Approximate values from a learned model for real and hypothetical materials (not simulated directly).

1. SrHfO₃/PbZrO₃ heterostructure, coherently strained to (001)-oriented YInO₃: an ML model of a dielectric-dependent hybrid+SOC (remark: this method failed a lab check) electron barrier from the first layer into the second -1.71 eV